Calculated results with some random noise added

zinc-blende SiC, P occupying one Si site next to one N atom in place of a host C atom | approximate HSE06 | binding energy in the neutral charge state: -0.06 eV
ZrSiO4 [I41/amd], complex of an O vacancy and a vacancy on the Zr site | approximate HSE06 (remark: v_Zr(-4) may not be converged) | binding energy (positive if they attract) (Fermi level at mid-gap): 3.5 eV
cubic In2O3, complex of Hf on the In sublattice and one Ge atom in place of a host In atom at nearest-neighbour separation | approximate HSE06 | complex binding energy with E_F at the conduction band's bottom: -0.39 eV
α-Al2O3 [R-3c], Zr on the Al site beside substitutional Hf on the Al sublattice | approximate HSE06 | stabilization energy of the pair in Hf_Al(-1) + Zr_Al(-1) → Hf_Al–Zr_Al(-2): 1.96 eV
α-quartz SiO2, Hf on Si's site next to N on O's site | approximate HSE06 (remark: the host may rearrange around Hf_Si–N_O(+4); Hf_Si–N_O(+4) may not be converged) | pair binding energy for a Fermi level at the valence band's top: 1.81 eV
crystalline InGaZnO4, with Ga and Zn ordered in rows, Si_Ga substitutional defect with the In monovacancy as its nearest neighbour | approximate HSE06 (remark: Si_Ga–v_In(+2) can rearrange into a lower defect; the host may rearrange around Si_Ga–v_In(+2); a lower state of Si_Ga–v_In(+2) may be missing; Si_Ga–v_In can rearrange into a lower defect; the host may rearrange around v_In(0)) | pair binding energy (Si_Ga(+1) + v_In(0) + h⁺ → Si_Ga–v_In(+2)): 0.88 eV
zinc-blende GaP [F-43m], substitutional Te on the P site with a vacant Ga site as its nearest neighbour | approximate HSE06 (remark: v_Ga can rearrange into a lower defect) | energy lowering upon pairing, Te_P(+1) + v_Ga(0) → Te_P–v_Ga(+1): 0.68 eV
h-BN [P63/mmc], boron atom occupying a nitrogen site paired with a beryllium atom occupying a boron site | approximate HSE06 | pair binding energy at total charge 0: 2.18 eV